Estimated by a model fitted to DFT

Formula & Theory & Remark & Work of separation [J/m2] \\
\hline
YPt2(110) on top of YIr2(110) & ML-r2SCAN+rVV10 & - & 4.45 \\
Zn(0001) on KBr(110) (rock salt structure) & ML-r2SCAN+rVV10 & this method failed a lab check: a work of adhesion's change between two substrates & 0.33 \\
hexagonal Co(0001) on top of BaTe3(100) & ML-r2SCAN+rVV10 & this method failed a lab check: work of separation & 1.8 \\
BaMoO3(110) on top of PbTe(110) & ML-r2SCAN+rVV10 & this method failed a lab check: work of separation & 0.69 \\